Crystal	Space group	Functional	Electron effective mass [m_e]
KScSe2	R-3m	ML-r2SCAN+rVV10	0.7
AgZnGaS3	#8	ML-HSE06 with spin-orbit coupling where it matters, over all directions	0.21
Cs6K6Mn7Cr3Cl32	#139	ML-r2SCAN+U+rVV10	4
BaSn(NbO4)2	#147	ML-DFT (r2SCAN)	2.3
Ag2HgTiO4	#42	ML-HSE06 with spin-orbit coupling where it matters, over all directions	0.5
SnPSe3F	#14	ML-r2SCAN+rVV10	0.6
SrPdRuF7	#35	ML-DFT (r2SCAN)	24
NaCs3TiTe4	P-43m	ML-r2SCAN+rVV10	3